Surrogate-model predictions

With surrogate r2SCAN+rVV10, we obtain for Rh (111)/HfN (110) (remark: this method has passed no lab check, and failed one on pairs that react) an ideal work of separation (W_sep) of 4.5 J/m2.
With surrogate r2SCAN+rVV10, we obtain for Fm-3m PbTe(110) on R-3m RbLaS2(10-14) a separation work of 0.5 J/m2.
Calculations on the Nb (110) [Im-3m]/Na₃OCl (100) [Pm-3m] interface with surrogate r2SCAN+rVV10 (remark: this method failed a lab check: work of separation) yield a separation work of 1.6 J/m2.
Calculations on the BiF₃ (100) [Pnma]/MgTe (10-10) [P6₃mc] interface with surrogate r2SCAN+rVV10 yield a separation work of 1.1 J/m2.